Machine-learning estimates, not calculations

estimated HSE06 predicts that Cl occupying one O site with the Br-on-O substitution as its nearest neighbour in wurtzite ZnO has a binding energy evaluated at mid-gap of -0.46 eV.
estimated HSE06 gives an extra, interstitial carbon atom paired with an extra, interstitial chromium atom in diamond cubic Si in Fd-3m a binding energy for E_F pinned at the valence band's top of 0.99 eV.
ML-estimated HSE06 predicts that the nearest-neighbour pair of the N_O substitutional defect and a single Na atom replacing Hf in ferroelectric orthorhombic HfO2 has a binding energy of the complex formed via N_O(-1) + Na_Hf(-3) → N_O–Na_Hf(-4) of -0.82 eV.
ML-HSE06 gives a Mg atom occupying a Ga site next to an extra, interstitial Na atom in β-Ga2O3 a binding energy when E_F lies at the conduction band's bottom of 0.62 eV.